Surrogate-model predictions

Q: What does ML-r2SCAN+rVV10 give for CuAl(001) [C2/m]/strontium hydride chloride (001) [P4/nmm] (remark: this method failed a lab check: work of separation)?
A: The ideal work of separation (W$_{sep}$) is 0.45 J m-2.